Neural-network predictions (not first-principles results).

an ML model of a learned potential predicts that amorphous Ge57Sr43 oxynitride with 17% N has a mass density of 4.17 g/cm^3. an ML model of a learned potential gives amorphous SiTaAlOxNy (Si:Ta:Al = 59:28:13, O:N = 60:40) a mass density of 4.40 g/cm^3. an ML model of a learned potential gives amorphous Si75Al19Ti6 oxide a mass density of 2.27 g/cm^3. an ML model of a learned potential predicts that amorphous Si₀.₁₃As₀.₂₇Te₀.₂Se₀.₄ has a mass density of 4.14 g/cm^3.